Predictions of a model fitted to DFT for real and hypothetical materials

[ML-r2SCAN+U] Sr2CaMoO6 (#87): mh* = 3.9 m_0
[ML-DFT-r2SCAN] Th9PSe3N9 (#43): mh* = 1.35 m_0
[ML-DFT-r2SCAN] Cs2Gd4Cu4S9 (#12): mh* = 1.34 m_0
[ML-r2SCAN+rVV10] BaAl2Te4 (#66): mh* = 0.70 m_0
[ML-DFT-r2SCAN] BaSrP2O7 (#2): mh* = 11.5 m_0
[ML-DFT-r2SCAN] CaSiTeO6 (#163): mh* = 7.4 m_0
[ML-r2SCAN+rVV10] CaAcAgTe3 (P21/m): mh* = 0.70 m_0
[ML-DFT-r2SCAN] BaCa2(AlO3)2 (#12): mh* = 1.89 m_0
[ML-r2SCAN+rVV10] Sc4H6N2O6 (#185): mh* = 2.22 m_0
[ML-r2SCAN+rVV10] S13N3Cl9O3 (#4): mh* = 10.6 m_0
[ML-r2SCAN+rVV10] CsGa2RuO6 (#2): mh* = 7.1 m_0
[ML-r2SCAN+rVV10] Cs3Ga2N3 (#11): mh* = 3.3 m_0
[ML-DFT-r2SCAN] RaYb2O4 (#62): mh* = 3.7 m_0
[ML-r2SCAN+rVV10, without spin-orbit coupling, averaged at 300 K, over all directions] Si3As2Se3 (#1): mean hole effective mass mh* = 0.81 m_0
[ML-DFT-r2SCAN] CsNa(SH)2 (I4/m): mh* = 2.38 m_0
[ML-DFT-r2SCAN] Na8Th3ZrTe12 (#5): mh* = 1.29 m_0
[ML-r2SCAN+rVV10] HgAl2Te4 (I-42m): mh* = 0.56 m_0
[ML-r2SCAN+U] La2Mg3Mn7Ge3O22 (#59): mh* = 5.2 m_0
[ML-r2SCAN+rVV10] SrSc2S4 (#62): mh* = 0.78 m_0
[ML-r2SCAN+rVV10] UC10O2N2H10Br4 (P-1): mh* = 5.9 m_0
[ML-DFT-r2SCAN] CaAs2O6 (#193): mh* = 4.2 m_0
[ML-DFT-r2SCAN] CaLa2BiO6 (#146): mh* = 11.4 m_0
[ML-DFT-r2SCAN] La(ON2)Br (#11): mh* = 2.77 m_0
[ML-DFT-r2SCAN] BaSr3B8S16 (P-1): mh* = 3.10 m_0
[ML-r2SCAN+rVV10] SrCaCdAsP (Cm): mh* = 0.45 m_0
[ML-DFT-r2SCAN] Ra3MgPu2O9 (#176): mh* = 14.7 m_0
[ML-DFT-r2SCAN] CsSrF3 (#221): mh* = 4.2 m_0
[ML-DFT-r2SCAN] NaV3O8 (#11): mh* = 6.2 m_0
[ML-r2SCAN+U] NaFe(SO3)(SO4) (R-3m): mh* = 7.8 m_0
[ML-DFT-r2SCAN] TiVAgO5 (#43): mh* = 5.1 m_0
[ML-r2SCAN+rVV10] HgAl2Te3S (#1): mh* = 0.71 m_0
[ML-r2SCAN+U+rVV10] BiCo2GaO5 (#61): mh* = 6.3 m_0